Neural-network predictions (not first-principles results)

[ML-r²SCAN] NiPd2PtO6 in Cmmm: permittivity at 633 nm (ε2) = 13.5
[ML-r²SCAN] tetragonal Hf8Be in I4/mmm: permittivity at 633 nm (ε2) = 18.3
[ML-r²SCAN] orthorhombic CuMnTiS4 in Imma: permittivity at 633 nm (ε2) = 9.7
[ML-r²SCAN] orthorhombic Y4Ni3Ir in Pmm2: permittivity at 633 nm (ε2) = 23.1
[ML-r²SCAN] hexagonal Ba3RhIn2Au3 in P-62m: permittivity at 633 nm (ε2) = 12.3
[ML-r²SCAN] Nb2C in Pnnm: permittivity at 633 nm (ε2) = 21.6
[ML-r²SCAN] Ni2RuGa in P4/mmm: permittivity at 633 nm (ε2) = 28.5
[ML-r²SCAN] tetragonal La2CoInC in P4/mmm: permittivity at 633 nm (ε2) = 17.7
[ML-r²SCAN] Hf4AlP in I422: permittivity at 633 nm (ε2) = 17.7
[ML-r²SCAN] Ti5Cr4Ru in P4/mmm: permittivity at 633 nm (ε2) = 21.2
[ML-r²SCAN] rhombohedral Mg2Ir3Ga2 in R-3m: permittivity at 633 nm (ε2) = 18.9
[ML-r²SCAN] orthorhombic FeRu2 in Cmcm: permittivity at 633 nm (ε2) = 45.6
[ML-r²SCAN] Ti3ZnCN in P-3m1: permittivity at 633 nm (ε2) = 18.0
[ML-r²SCAN] triclinic Mg2Nb3B5 in P1: permittivity at 633 nm (ε2) = 19.4
[ML-r²SCAN] CaSn2Cu4 in I4/mmm: permittivity at 633 nm (ε2) = 20.3
[ML-r²SCAN] Ba3Cu4Al4 in Immm: permittivity at 633 nm (ε2) = 12.9
[ML-r²SCAN] orthorhombic La7Mg3In5Ni2 in Fddd: permittivity at 633 nm (ε2) = 20.7
[ML-r²SCAN] trigonal Sr2LaHg2Rh4 in P3: permittivity at 633 nm (ε2) = 18.6
[ML-r²SCAN] cubic TmTiTe3 in Pm-3m: permittivity at 633 nm (ε2) = 8.1
[ML-r²SCAN] orthorhombic Ba2PtGe3 in Pmm2: permittivity at 633 nm (ε2) = 12.2
[ML-r²SCAN] rhombohedral Al3Sc4Zn7 in R32: permittivity at 633 nm (ε2) = 21.2
[ML-r²SCAN] trigonal LaScP2Pt2 in P-3m1: permittivity at 633 nm (ε2) = 12.9
[ML-r²SCAN+rVV10] rhombohedral Sb8Bi3Te4Se in R-3m: permittivity at 633 nm (ε2) = 40.9
[ML-r²SCAN] MgRh2CuB in P-3m1: permittivity at 633 nm (ε2) = 20.1
[ML-r²SCAN+rVV10] monoclinic MgRhTe4 in P2/m: permittivity at 633 nm (ε2) = 17.8
[ML-r²SCAN] monoclinic La2CoGe2 in C2/m: permittivity at 633 nm (ε2) = 17.3
[ML-r²SCAN] rhombohedral MgPd4AuIn2 in R-3m: permittivity at 633 nm (ε2) = 6.0
[ML-r²SCAN+rVV10] LaMo6Se8 in R-3: permittivity at 633 nm (ε2) = 10.6
[ML-r²SCAN] tetragonal MnTaRu2 in P4/mmm: permittivity at 633 nm (ε2) = 27.8
[ML-r²SCAN] tetragonal Bi4Ru3Pd in P4/mmm: permittivity at 633 nm (ε2) = 22.5
[ML-r²SCAN] tetragonal Sc5Ca4Ag in P4/mmm: permittivity at 633 nm (ε2) = 9.5
[ML-r²SCAN] orthorhombic LaCoNi in Imma: permittivity at 633 nm (ε2) = 26.7